Values estimated by a neural network (not first-principles results).

With ML-DD-RSH-CAM, we obtain for a missing oxygen atom (v(O)) in Ba3BO3As (space group P63/mmc) (remark: further charges may be stable) a transition level above valence band (+1/0) of 1.2 eV.